A fitted model's guesses for possibly hypothetical materials (not calculations):

Pt8AuSi2 (C2/m) by ML-r²SCAN → plasma energy ħω_p 4.29 eV
InAs (F-43m), interstitial Cu by an ML model of the study of a defect (r2SCAN+rVV10, against HSE06's band edges) (remark: further charges may be stable) → mid-gap defect formation energy in the most favourable chemical-potential limit 0.72 eV
KRhCO4 (C2/m), (001) surface by ML-r2SCAN+rVV10 → ionization energy 2.79 eV
amorphous 82.4SiO2-11.2Al2O3-6.5P2O5 (mol%) by ML-r2SCAN with HSE06's shift (remark: a learned potential made the glass; this method failed a lab check) → estimated optical band gap (Tauc) 7.23 eV
amorphous 35.1Ta2O5-40.5SiO2-24.3SrO (mol%) by ML-r2SCAN with HSE06's shift (remark: a learned potential made the glass; this method failed a lab check) → estimated optical band gap (Tauc) 4.97 eV
K4In3AlP4 (Pm), (10-1) surface by ML-r2SCAN+rVV10 → surface energy σ 0.47 J m-2
(101) CoAgSnHgSe2S2 surface (I-4) by ML-r²SCAN → surface energy σ 0.36 J m-2
rhombohedral In6WO12 (12-3-1)/rhombohedral CuAlO2 (01-12) interface by ML-r2SCAN+rVV10 with HSE06 band edges → valence band step from CuAlO2 to In6WO12 -2.18 eV
amorphous Zn57Si31Sn12 oxide by ML-r2SCAN+rVV10 (remark: a learned potential made the glass) → mass density 4.58 g cm⁻³
Fr2TaSCl5 (I4mm) by ML-r2SCAN+rVV10 → hole effective mass 2.74 m_0
amorphous Al2O3–NiSc interface by ML-r²SCAN (remark: a learned potential made the glass; this method failed a lab check) → EWF 3.48 eV
a-Ge38Sb9Se53 by ML-r2SCAN+rVV10 (remark: a learned potential made the glass) → mass density 4.81 g cm⁻³
sanbornite (barium disilicate), K atom occupying a Ba lattice site (K_Ba) by ML-DD-RSH-CAM (remark: further charges may be stable) → (-/0) defect level above the top of the valence band 2.69 eV
Sc5Nb6Al2Re3Ru4 (Fm-3m) by ML-r²SCAN → plasma energy ħω_p 2.26 eV
amorphous Al2O3–ReY interface by ML-r²SCAN (remark: a learned potential made the glass; this method failed a lab check) → EWF 3.34 eV
Mo2SeS3 (P3m1), Fe on Mo's site by ML-HSE (remark: further charges may be stable) → (-/0) defect level above the top of the valence band 0.54 eV
amorphous Zn60Ga24Si9In7 oxide by ML-r2SCAN+rVV10 (remark: a learned potential made the glass) → mass density 5.21 g cm⁻³
Hf2V2Fe6NiIr (P2/c) by ML-r²SCAN → bulk modulus 165 GPa
amorphous As12Sb12Se61S15 by an ML model of a learned potential → mass density 4.25 g cm⁻³
defect chalcopyrite ZnAl2Te4 (100) on a cubic Ge (110) substrate, fit 4 by ML-r2SCAN+rVV10 (remark: this method failed a lab check) → work of separation (WoS) 0.79 J m-2
Na2Ti3O7-type lithium trititanate by ML-HSE → estimated energy band gap 4.76 eV
Nb (niobium), dilute Ag dopant by ML-r²SCAN → dissolution energy from the elemental solute 0.70 eV
a-Ga5Se89S6 by ML-r2SCAN with HSE06's shift (remark: a learned potential made the glass; this method failed a lab check) → estimated optical band gap (Tauc) 1.41 eV
Tl5AsS4F2 (Amm2) by ML-r2SCAN+rVV10 → electron effective mass 0.56 m_0